Task: estimate the ML-HSE06 result for Dy(IO3)3 (R-3) (remark: 4f levels left out).
Answer: estimated least direct gap 5.28 eV

Task: estimate the ML-r²SCAN+rVV10 result for Y4Sc2Se3 (P-3m1).
Answer: interband ε2 (1.25 eV) 20.2

Q: What does ML-r2SCAN give for Ca3Pt3Ru (Cmcm)?
A: The highest plasma frequency is 3.78 eV.

Q: What does ML-r2SCAN give for AgLaMgTa3 (Fmmm)?
A: The mean interband ε2 from 800 to 2500 nm is 43.0.

Task: estimate the ML-HSE06+SOC result for the In0.75Al0.25As0.625P0.375–InxAl1−xAs (x = 0.0625) heterointerface, (110) orientation, at the in-plane lattice constant of GaSb.
Answer: estimated second layer's gap 1.00 eV

Q: What does ML-r2SCAN give for Zr4AuC2S (P-6m2)?
A: The estimated band gap with spin-orbit coupling is 0.00 eV.

Q: What does ML-r²SCAN, against HSE06's band edges give for a magnesium interstitial in Ge2O6Si (P42/mnm)?
A: The defect's deepest level, from the nearer band edge is 1.03 eV.

Task: estimate the ML-r2SCAN result for O6SnSrTe (P312).
Answer: strongest infrared line 509 cm-1

Task: estimate the ML-r2SCAN result for OPuSe (P213).
Answer: largest longitudinal g 27 mV m/N

Task: estimate the ML-r²SCAN+rVV10 result for a-Hf<sub>0.65</sub>Y<sub>0.24</sub>Ta<sub>0.11</sub>O<sub>x</sub> (remark: a learned potential made the glass).
Answer: mean coordination of the cations 6.45

Task: estimate the ML-r2SCAN result for HfRuTiZn (P4mm).
Answer: reflectance (450 nm) 50.9 %

Q: What does ML-r²SCAN+rVV10 give for Ag2Ba8Ir (C2/m)?
A: The resistivity times mean free path along worst axis is 68 ×10⁻¹⁶ Ω m².